At the ML-r2SCAN+rVV10 with HSE06 band edges level, the Ru(10-11)/1L BiOCl contact (remark: this method failed a lab check) shows a Schottky barrier Φn of -0.31 eV.